* I4/mcm TiSb2(112)/P-3m1 Nd2O2S(0001): ML-r2SCAN+rVV10 with HSE06 band edges (remark: this method failed a lab check; 4f levels left out) electron barrier 1.11 eV
* Im-3m Nb(110)/I-42d CuAlS2(101): ML-r2SCAN+rVV10 with HSE06 band edges (remark: this method failed a lab check) electron barrier 1.37 eV
* P4/nmm TaMoN(001)/F-43m SiGe(110): ML-r2SCAN+rVV10 with HSE06 band edges (remark: this method failed a lab check) electron barrier 1.19 eV
* Cmce Ga(100)/I4/mmm Sr4As2O(001): ML-r2SCAN+rVV10 with HSE06 band edges (remark: this method failed a lab check) electron barrier 0.71 eV
* P6_3/mmc Hf(10-11)/F-43m BN(110): ML-r2SCAN+rVV10 with HSE06 band edges (remark: this method failed a lab check) electron barrier 3.07 eV
* Pm-3m NiAl(110) on Cc Ga2Se3(010): ML-r2SCAN+rVV10 with HSE06 band edges (remark: this method failed a lab check) electron barrier 0.82 eV
* Pm-3m RuAl(100)/F-43m BeS(110): ML-r2SCAN+rVV10 with HSE06 band edges (remark: this method failed a lab check) electron barrier 1.79 eV
* Fm-3m Au(111) on Fm-3m CaS(100): ML-r2SCAN+rVV10 with HSE06 band edges (remark: this method failed a lab check) electron barrier 1.53 eV
* P6_3/mmc Ti(10-11)/R-3m NaLuS2(0001), lattice match 2: ML-r2SCAN+rVV10 with HSE06 band edges (remark: this method failed a lab check) electron barrier 0.54 eV
* I4_1/amd Sn(101)/P-3m1 CaZn2P2(0001): ML-r2SCAN+rVV10 with HSE06 band edges (remark: this method failed a lab check) electron barrier 1.09 eV
* P6_3/mmc Ti3Al(0001)/Fm-3m SrO(100): ML-r2SCAN+rVV10 with HSE06 band edges (remark: this method failed a lab check) electron barrier 0.44 eV
* P4/mbm Mo3B2(201)/P6_3/mmc MoTe2(0001): ML-r2SCAN+rVV10 with HSE06 band edges (remark: this method failed a lab check) electron barrier 0.38 eV